Rough figures, taken from calculations and perturbed at random

Formula	Symmetry	Case	Method	Remark	Result
h-BN	-	nearest-neighbour configuration of a vacancy left by a missing N atom and C on the B sublattice	approximate HSE06	C_B–v_N can rearrange into a lower defect	position of the 0/-2 level above the VBM 4.04 eV
cuprite Cu2O	-	H_i interstitial	approximate HSE06	the host may rearrange around H_i(-1)	ε(0/-1) referenced to the valence band edge 1.27 eV
MgO	Fm-3m	single F atom replacing O directly beside Sc at a site normally held by Mg	approximate HSE06	-	(+2/+1) level measured from the valence band maximum 5.43 eV
diamond (C)	-	B on C's site next to interstitial C	approximate HSE06	-	thermodynamic 0/-1 level above the valence band 2.66 eV
monoclinic HfO2	-	Zr at a Hf site next to an O interstitial	approximate HSE06	-	position of the +2/0 level above the VBM 0.86 eV
α-GaN	-	nearest-neighbor pair of an extra, interstitial fluorine atom and a zinc atom occupying a gallium site	approximate HSE06	Zn_Ga–F_i(+1) can rearrange into a lower defect; Zn_Ga–F_i can rearrange into a lower defect	+1/0 ionization level above the VBM 0.55 eV
4H-SiC	-	nearest-neighbor pair of a Sc_Si substitution and substitutional oxygen on the carbon sublattice	approximate HSE06	-	thermodynamic charge transition level (0/-1) from the valence band 2.95 eV
bixbyite Sc2O3	-	Zr at a Sc site	approximate HSE06	-	thermodynamic +1/-1 level above the valence band 5.59 eV